Estimated by a model fitted to DFT

crystal; symmetry; system; theory; result
4H-SiC; -; complex of As substituting for Si and substitutional Sb on the Si sublattice; ML-predicted HSE06; energy gain upon As_Si(+1) + Sb_Si(+1) + 2 e⁻ → As_Si–Sb_Si(0) -0.06 eV
β-Ga2O3; -; first-neighbour pair formed by Mg occupying one Ga site and the Te-on-O substitution; ML-estimated HSE06; binding energy (positive if they attract) (Mg_Ga(-1) + Te_O(+2) → Mg_Ga–Te_O(+1)) 1.18 eV
C; Fd-3m; Co on C's site next to Mg on C's site; estimated HSE06; equilibrium binding energy at mid-gap 5.02 eV
m-HfO2; -; Cu_i interstitial beside an extra, interstitial Cu atom; surrogate HSE06; binding energy (attraction positive) for Cu_i(-1) + Cu_i(-1) → Cu_i–Cu_i(-2) 0.46 eV